# Estimates from a network trained on simulations for real and hypothetical materials

ML-r2SCAN+rVV10 with HSE06 band edges run on P4/mmm Ba2Nb5O9(001) on P213 RuSi(100) (remark: this method failed a lab check) finished: n-type Schottky barrier = 0.40 eV
ML-r2SCAN meta-GGA run on (001) orthorhombic SrHf3Ga2Pb3O16 surface in #74 finished: E_vac − E_VBM = 6.38 eV
ML-r2SCAN meta-GGA run on orthorhombic BaZn2Si2O7 in #63, Si and Zn on each other's sites, charge: 0 finished: close anti-site pair energy = 2.36 eV
ML-r2SCAN meta-GGA run on (11-3) monoclinic YRh3As2 surface in #12 finished: work function Φ = 4.35 eV
ML-r2SCAN+rVV10 run on (10-17) rhombohedral AlTiN2 surface in #166 finished: work function Φ = 3.01 eV
ML-RPBE run on Fe2Ge3P3 in I4/mmm, (001) surface finished: RPBE ΔE_ads(*H) = -0.16 eV
ML-r2SCAN meta-GGA run on tetragonal NiPd2O4 in #80 finished: B_0 = 163 GPa
ML-HSE06 hybrid DFT run on (110) monoclinic LaAlTe3 surface in #12, from the bulk band edges finished: E_vac − E_VBM = 5.56 eV
ML-HSE06 + SOC run on GaAs0.125P0.875/AlAs0.875Sb0.125 on GaAs(001) (remark: this method failed a lab check) finished: band offset CBM(AlAs0.875Sb0.125) − CBM(GaAs0.125P0.875) = -0.04 eV
ML-r2SCAN meta-GGA run on cubic NpNiSb in #216 finished: hole effective mass = 0.84 m_e
ML-r2SCAN meta-GGA run on Sn on 4H-SiC(0001) finished: interfacial energy = 1.61 J/m^2
ML-r2SCAN meta-GGA run on Hf5CuZn4 in P4/mmm finished: estimated band gap E_g = 0.00 eV